Estimated by a model fitted to DFT

ML-HSE06 predicts that Ti substituting for Hf paired with a W_Hf substitution in monoclinic HfO2 has a charge-conserving binding energy for Ti_Hf(-2) + W_Hf(-1) → Ti_Hf–W_Hf(-3) of -0.37 eV.

ML-predicted HSE06 predicts that interstitial Cu next to interstitial Fe in silicon has a binding energy (Fermi level at the valence band's top) of -0.13 eV.